Formula & Symmetry & System & Method & Remark & Result \\
\hline
P$_{46}$Se$_{54}$ glass & - & - & ML-r2SCAN+rVV10 & a learned potential made the glass & E 15.3 GPa \\
PbTiO$_{3}$–Sr$_{0.5}$Ca$_{0.5}$Hf$_{0.5}$Sn$_{0.5}$O$_{3}$ heterointerface, strained to Sr$_{0.5}$Pb$_{0.5}$TiO$_{3}$ (001) & - & - & an ML model of a dielectric-dependent hybrid+SOC & this method failed a lab check & barrier height for holes going from PbTiO$_{3}$ to Sr$_{0.5}$Ca$_{0.5}$Hf$_{0.5}$Sn$_{0.5}$O$_{3}$ 1.78 eV \\
Cs$_{2}$KRh(CO)$_{6}$ (1 0 $\bar{1}$) & P2$_{1}$/c & from the bulk band edges & ML-HSE06 hybrid DFT & - & VBM depth below vacuum 5.93 eV \\
CsPbTeSe$_{2}$ ($\bar{1}$ 1 1) & P$\bar{1}$ & - & ML-r2SCAN+rVV10 & - & E$_{surf}$ 0.26 J/m2 \\
ScAl$_{3}$ in contact with BP(110) & - & - & ML-r2SCAN with HSE06 band edges & this method failed a lab check & Schottky barrier to the conduction band 1.29 eV \\
La$_{2}$MgPtO$_{6}$ & C2/m & - & ML-r2SCAN meta-GGA & - & effective mass of electrons 1.34 m0 \\
ScOF & R-3m & - & ML-r2SCAN meta-GGA & - & directionally averaged lattice thermal conductivity κ$_{l}$ at 300 K for a monoisotopic composition (Peierls–Boltzmann equation, r2SCAN) 6.8 W/(m·K) \\
Nb$_{3}$Se$_{4}$(11$\bar{2}$0)/Pd$_{7}$Se$_{4}$(110) junction & - & - & ML-r2SCAN+rVV10 & this method failed a lab check & work of separation (WoS) 1.44 J/m2 \\
PrK$_{2}$CsSb$_{2}$O$_{6}$ & P$\bar{3}$m1, No. 164 & - & ML-r2SCAN meta-GGA & - & static k value 9.5 \\
Pr2Ti2O7 & Fd-3m & (211) surface & ML-RPBE & - & DFT (RPBE) adsorption energy for H* -0.25 eV \\
I4/mmm Pa(112) on Pnma LaYO3(110), fit 4 & - & - & ML-r2SCAN+rVV10 & this method failed a lab check & work of separation (WoS) 1.61 J/m2 \\
MgHg2O2 & R-3m & temperature: 300 & ML-r2SCAN meta-GGA & - & directionally averaged lattice thermal conductivity κ$_{l}$ at 300 K for a monoisotopic composition (Peierls–Boltzmann equation, r2SCAN) 6.7 W/(m·K) \\
monolayer Sb2Te3 on Pd(111) & - & - & ML-r2SCAN+rVV10 & - & energy per unit area to separate the interface into unrelaxed slabs 1.89 J/m2 \\
Sr$_{6}$Ni$_{12}$Ag$_{8}$Sb$_{9}$As & P$\bar{4}$m2 & - & ML-r2SCAN meta-GGA & - & ΔE$_{f}$ -0.40 eV/atom \\
Fe$_{6}$Tc$_{7}$Au & R$\bar{3}$ & - & ML-r2SCAN meta-GGA & - & estimated band gap 0.00 eV \\
tetragonal lead(II) tellurite & - & - & ML-r2SCAN meta-GGA & - & shear modulus 20.3 GPa \\
U$_{2}$PtCN & C2/m & - & ML-r2SCAN meta-GGA & - & K$_{0}$ 164 GPa \\
Ag$_{2}$InGaO$_{4}$ & P$\bar{3}$m1 & nitrogen incorporated on the oxygen sublattice (N$_\text{O}$) & ML-HSE06 hybrid DFT & further charges may be stable & (+/0) charge transition level above the VBM 0.09 eV \\
Na$_{8}$Ac$_{4}$YAu$_{3}$S$_{16}$ & R3 & fluorine incorporated on the sulfur sublattice (F$_\text{S}$) & ML-HSE06 hybrid DFT & further charges may be stable & (0/−) charge transition level above the VBM 1.56 eV \\
KIrTe$_{3}$ & P2$_{1}$/m & - & ML-r2SCAN+rVV10 & - & estimated band gap 0.00 eV \\
La$_{0.5}$Y$_{0.5}$Al$_{0.5}$Ga$_{0.5}$O$_{3}$–LaScO$_{3}$ heterointerface, strained to BaTi$_{0.5}$Ge$_{0.5}$O$_{3}$ (001) & - & - & an ML model of a dielectric-dependent hybrid+SOC & this method failed a lab check & barrier height for electrons going from La$_{0.5}$Y$_{0.5}$Al$_{0.5}$Ga$_{0.5}$O$_{3}$ to LaScO$_{3}$ -0.29 eV \\
Ca$_{2}$Ru$_{3}$C$_{5}$ & P$\bar{4}$m2 & - & ML-r2SCAN meta-GGA & - & plasma frequency 2.70 eV \\
cubic CdSe(110) covered by IrP$_{3}$(100) & - & - & ML-r2SCAN+rVV10 with HSE06 band edges & - & barrier height for holes going from IrP$_{3}$ to CdSe 1.73 eV \\
CuIn$_{3}$P$_{2}$Te$_{2}$ & P$\bar{4}$m2 & carbon incorporated on the phosphorus sublattice (C$_\text{P}$) & ML-HSE06 hybrid DFT & further charges may be stable & (0/−) charge transition level above the VBM 0.02 eV \\
In$_{0.5625}$Al$_{0.125}$Ga$_{0.3125}$As–GaAs$_{1-x}$Sb$_{x}$ (x = 0.625) heterointerface, strained to GaAs (001) & - & - & ML-HSE06+SOC & this method failed a lab check & barrier height for electrons going from In$_{0.5625}$Al$_{0.125}$Ga$_{0.3125}$As to GaAs$_{0.375}$Sb$_{0.625}$ 0.49 eV \\
SrHfO$_{3}$–LaScO$_{3}$ heterointerface, strained to PrYO$_{3}$ (001) & - & - & an ML model of a dielectric-dependent hybrid+SOC & this method failed a lab check & barrier height for electrons going from SrHfO$_{3}$ to LaScO$_{3}$ 0.21 eV \\
BaSr$_{3}$Ca$_{3}$HgSe$_{8}$ & Pmn2$_{1}$ & holmium incorporated on the calcium sublattice (Ho$_\text{Ca}$) & ML-HSE06 hybrid DFT & further charges may be stable; 4f levels left out & (+/0) charge transition level above the VBM 2.09 eV \\
LaAu3C3 & C2/m & - & ML-DFT-LDA & - & estimated band gap 0.00 eV \\
HfO2 & P21/c & Al on Hf's site & ML-r2SCAN meta-GGA & further charges may be stable & (0/−) charge transition level above the VBM 0.97 eV \\
BaLaMg$_{2}$ & P4/mmm & - & ML-r2SCAN meta-GGA & - & ΔE$_{f}$ -0.05 eV/atom \\
K$_{3}$AlAs$_{2}$ & P$\bar{1}$ & barium incorporated on the potassium sublattice (Ba$_\text{K}$), under the most favorable growth conditions for the defect & ML-r2SCAN+rVV10 with HSE06 band edges & further charges may be stable & defect formation enthalpy with the Fermi energy at midgap 0.03 eV \\
amorphous Si38P32Fe30 oxide & - & - & ML-r2SCAN meta-GGA & a learned potential made the glass & low-frequency dielectric constant 5.86 \\